Estimates, from a fitted model

# ML-estimated bandgap [eV]
Li2Sn(OH)6 = 5.32
LiC0.2Si1.8N3 = 6.12
KVCu2S4 = 1.46
CrP3Au2O12 = 1.75
CaZrBi2O6 = 2.98
Fe0.1PPb0.9S3 = 1.98
Cd2K4Sb2O7 = 3.26
FeCaF4I = 3.10